Estimates, from a fitted model

# ML-estimated thermal conductivity k [W/(m K)]; ML-estimated melting point [kelvin]; ML-estimated characteristic Debye temperature [K]
Mn₃Cu₂As₂CO₁₁ = 1.95 1200 375
HoK₃Sb₂ = 1.05 1200 173
RbIn₃Se₃Te₂ = 0.63 1000 144
FeBe₃Yb₂K₆S₁₀ = 1.60 1300 260
ordered In₂.₅Ga₀.₅AgS₅ = 1.29 1200 229
FeHg2 = 12.6 810 152
SrMg(CO3)2 (R-3) = 3.32 1300 496
AgGa5O8 = 5.6 1700 443